Machine-learning estimates, not calculations

formula; method; remark; result
iridium (111)–lithium tantalate (10−10) interface; ML-r²SCAN+rVV10; this method failed a lab check: a work of adhesion's change between two substrates; interface separation energy 1.4 J/m2
barium orthotitanate (10-1) (P2₁/c)/LaSb₅O₁₂ (10-14) (R-3m) junction; ML-r²SCAN+rVV10; -; work of separation per unit area 1.32 J/m2
P63/mmc Nb4AlC3(0001) on P6/mmm SrAg5(0001); ML-r²SCAN+rVV10; -; work of separation per unit area 2.77 J/m2
CuZn(110) on NaTaO3(010) (orthorhombic perovskite structure); ML-r²SCAN+rVV10; this method failed a lab check: a work of adhesion's change between two substrates; interface separation energy 0.62 J/m2
iron (110)–Al-terminated Ti₂AlN (0001) interface; ML-r²SCAN+rVV10; this method has passed no lab check, and failed one on pairs that react; interface separation energy 3.92 J/m2
dinickel silicide (100) (Pnma)/Pt₃Ge₂ (100) (Pnma) junction; ML-r²SCAN+rVV10; -; work of separation per unit area 3.54 J/m2
tin (100)–potassium chloride (110) interface; ML-r²SCAN+rVV10; this method failed a lab check: a work of adhesion's change between two substrates; interface separation energy 0.31 J/m2
BaAg₂ (121) (Imma)/Rb₂PtS₂ (011) (Immm) junction; ML-r²SCAN+rVV10; this method failed a lab check: work of separation; work of separation per unit area 0.5 J/m2
rhenium (10-10) (P6₃/mmc)/Nb₂₁S₈ (110) (I4/m) junction; ML-r²SCAN+rVV10; -; work of separation per unit area 4.57 J/m2
tantalum (110) (Im-3m)/Cu₃Au (110) (Pm-3m) junction; ML-r²SCAN+rVV10; -; work of separation per unit area 3.97 J/m2
TiIr₃ (110) (Pm-3m)/calcium fluoride (111) (Fm-3m) junction; ML-r²SCAN+rVV10; this method failed a lab check: work of separation; work of separation per unit area 0.71 J/m2
tantalum monoboride (111) (Cmcm)/strontium oxide (100) (Fm-3m) junction; ML-r²SCAN+rVV10; this method failed a lab check: work of separation; work of separation per unit area 1.39 J/m2
magnesium carbonate (10-14) (R-3c)/Ca₄Bi₂O (001) (I4/mmm) junction; ML-r²SCAN+rVV10; -; work of separation per unit area 0.63 J/m2
Cu₂CdSnTe₄ (001) (I-42m)/gallium nitride (100) (F-43m) junction; ML-r²SCAN+rVV10; -; work of separation per unit area 2.25 J/m2
aluminum phosphide (100) (F-43m)/Bi₂In₄S₉ (001) (P2₁/m) junction; ML-r²SCAN+rVV10; -; work of separation per unit area 1.09 J/m2
CsAgO (110) (I4/m)/yttrium tantalate (001) (P2/c) junction; ML-r²SCAN+rVV10; -; work of separation per unit area 0.45 J/m2
Cmcm NiB(111) on Cmcm LaRh(001); ML-r²SCAN+rVV10; -; work of separation per unit area 2.74 J/m2
Rh(111) on MoSi-ended Mo3Si(001) (A15 structure); ML-r²SCAN+rVV10; this method has passed no lab check, and failed one on pairs that react; interface separation energy 4.86 J/m2
ruthenium (10-10) (P6₃/mmc)/polonium (100) (Pm-3m) junction; ML-r²SCAN+rVV10; -; work of separation per unit area 2.57 J/m2
molybdenum ditelluride (001) (P2₁/m)/thulium oxysulfide (01-11) (P-3m1) junction; ML-r²SCAN+rVV10; this method failed a lab check: work of separation; work of separation per unit area 0.32 J/m2
palladium (111) (Fm-3m)/MgCu₂ (100) (Fd-3m) junction; ML-r²SCAN+rVV10; -; work of separation per unit area 3.45 J/m2
Fd-3m YRh2(111) on Fm-3m Ac(111); ML-r²SCAN+rVV10; -; work of separation per unit area 2.69 J/m2
gold (111) (Fm-3m)/Ru₂Si (100) (Pnma) junction; ML-r²SCAN+rVV10; -; work of separation per unit area 3 J/m2
Fd-3m ZnAl2O4(100) on Pbca ZnSb(100); ML-r²SCAN+rVV10; -; work of separation per unit area 1.24 J/m2
bismuth stannate (110) (Fd-3m)/lanthanum zirconate (110) (Fd-3m) junction; ML-r²SCAN+rVV10; -; work of separation per unit area 1.84 J/m2
osmium (0001)–tungsten disilicide (001) interface; ML-r²SCAN+rVV10; this method has passed no lab check, and failed one on pairs that react; interface separation energy 4.66 J/m2
LaCd (100) (Pm-3m)/Ti₂AlN (0001) (P6₃/mmc) junction; ML-r²SCAN+rVV10; -; work of separation per unit area 2.77 J/m2
copper diselenide (010) (Pnnm)/titanium dioxide (101) (I4₁/amd) junction; ML-r²SCAN+rVV10; this method failed a lab check: work of separation; work of separation per unit area 0.45 J/m2
Ba₂Nb₅O₉ (001) (P4/mmm)/nickel monoaluminide (111) (Pm-3m) junction; ML-r²SCAN+rVV10; -; work of separation per unit area 1.65 J/m2
copper (111) (Fm-3m)/La₃TaO₇ (110) (Cmcm) junction; ML-r²SCAN+rVV10; this method failed a lab check: work of separation; work of separation per unit area 1.05 J/m2
bismuth indate (100) (Pna2₁)/barium magnesium tungstate (110) (Fm-3m) junction; ML-r²SCAN+rVV10; -; work of separation per unit area 1.4 J/m2
palladium sulfide (101) (P4₂/m)/rubidium chloride (110) (Fm-3m) junction; ML-r²SCAN+rVV10; -; work of separation per unit area 0.68 J/m2